entry: Rb3In2Br9 | ML-estimated highest phonon frequency | 215 cm⁻¹
entry: ScAsRu | ML-estimated highest phonon frequency | 302 cm⁻¹
entry: AlBi3Te6 [#160] | ML-estimated highest phonon frequency | 248 cm⁻¹
entry: ErSn3Ir2Rh | ML-estimated highest phonon frequency | 241 cm⁻¹